Crystal & Space group & Case & Theory & Remark & Result \\
\hline
EuSi$_2$/Si(100) contact, with Ti segregation & - & - & ML-r2SCAN with HSE06 band edges & this method failed a lab check & electron barrier 0.43 eV \\
Sr2Al9Fe2Co12B6 & C2/m & - & ML-r2SCAN & - & predicted band gap 0.00 eV \\
LiPdSn$_2$ & P6/mmm, hexagonal & neutral vacancy on the palladium sublattice (VPd), Pd-rich & ML-r2SCAN & - & formation energy 1.78 eV \\
Ti2Ni2Cu & Cmcm & - & ML-r2SCAN & - & predicted band gap 0.00 eV \\
amorphous C36Si29B16Fe19 at 3.048 g/cm³ & - & - & ML-r2SCAN & a learned potential made the glass & static dielectric constant 15.9 \\
GaIrMoO6 & P42nm & - & ML-r2SCAN & - & bulk modulus 255 GPa \\
Sr2Zr2Au2Se3S & P2/c & - & ML-HSE06 & - & predicted band gap 0.00 eV \\
AgSbO(MoO$_3$)$_2$ (100) & Cmcm, orthorhombic & - & ML-r2SCAN+rVV10 & - & surface energy 0.44 J/m² \\
amorphous Ta41Si40Hf19 oxide & - & - & ML-r2SCAN+rVV10 & a learned potential made the glass & Young's modulus 79 GPa \\
W$_2$NiCu & P1, triclinic & - & ML-r2SCAN & - & bulk modulus 262 GPa \\
AlAs–Hg$_{0.6875}$Mg$_{0.3125}$Se$_{0.8125}$Te$_{0.1875}$ heterointerface, pseudomorphic on InAs(001) & - & - & ML-HSE06+SOC & this method failed a lab check & electron barrier from the first layer into the second -0.96 eV \\
Pt$_9$Te$_4$ (110) & P2$_1$/c, monoclinic & - & ML-r2SCAN & - & surface energy 0.69 J/m² \\